These calculated values have been blurred a little, so none is exact.

For W migration by the interstitial mechanism in Ga2O3 (C2/m, β-phase, charge +6) (remark: r2SCAN's barrier changed by +0.30 eV from the smaller supercell to the larger, so it may not be converged in the cell's size; The r2SCAN search in 90 sites also met a path whose top is at only about 1.7 eV), approximate r²SCAN gives the upper limit on E_mig for 3D diffusion as about 4.16 eV.
The approximate r²SCAN number for the energy barrier for migration within the (1 0 0) plane of S diffusing interstitially in monoclinic HfO₂ (doubly positive) is about 2.35 eV.
The value we adopt for the approximate HSE06 with spin–orbit coupling E_seg relative to the bulk of sample 3 of the contact of amorphous Ni₀.₅₀Si₀.₅₀ on silicon with Si replaced by S at plane 1, site 1 (4 Si neighbours) is about -2.00 eV.
The approximate r2SCAN with HSE06 band edges Schottky barrier height for holes for a Ta₃Sb/AlGaN₂(000-1) stack (remark: this method failed its lab check) is about 2.65 eV.
For C diffusing interstitially in rutile GeO₂ (net charge +4), we find the approximate HSE06 migration energy along [0 0 1] to be 1.46 eV.
Next is an interstitial F atom next to Ga-site Be in hexagonal GaN (remark: Be_Ga–F_i(+1) can rearrange into a lower defect; Be_Ga–F_i can rearrange into a lower defect), where approximate HSE06 puts the Ec − ε(+/0) at about 2.92 eV.
Here the E(impurity at interface) − E(impurity in bulk Si) for tin substituted for germanium or silicon at the interface of Ge grown on Si(110) (2D concentration of 0.8×10¹⁴ atoms per cm²) is given by approximate r²SCAN as 0.0 eV.
[approximate HSE06] The metastable Ec − ε(0/−) for O-site S next to Ga-site Mg in monoclinic Ga₂O₃ is 1.78 eV.
For an interstitial F atom next to Hf-site Ba in monoclinic HfO₂ (No. 14) (remark: Ba_Hf–F_i can rearrange into a lower defect; the host may rearrange around Ba_Hf(0); the host may rearrange around F_i(0); F_i can rearrange into a lower defect), approximate HSE06 gives the complex binding energy (neutral defects, energy cost of separating the pair) as 1.92 eV.
With the approximate r2SCAN+rVV10 with HSE06 band edges functional, the conduction band lineup (BaZnF₄ measured from MgTe₂O₅) for Cmc2₁ BaZnF₄(010) on Pbcn MgTe₂O₅(001) works out to about 0.56 eV.
Our approximate r²SCAN estimate of the upper limit on E_mig for 3D diffusion for H diffusing interstitially in polar orthorhombic HfO₂ (singly negative) is about 2.10 eV.
Entry for a film of P6₃/mmc Ti₂AlC(0001) on Pnma SrCaGe(001) (remark: this method failed a lab check: a barrier's change between two metals on one substrate): approximate r2SCAN+rVV10 with HSE06 band edges Schottky barrier height for electrons = about 0.20 eV.
